Estimates, from a fitted model

Columns: ML-estimated modulus of compression [GPa]; ML-estimated Young's modulus [GPa]; ML-estimated Debye temperature [K]
CaGeTe3 = 29 31 170
Br$_{3}$FeO$_{9}$ = 33 45 270
RbSc(NH2)4 = 24 38 360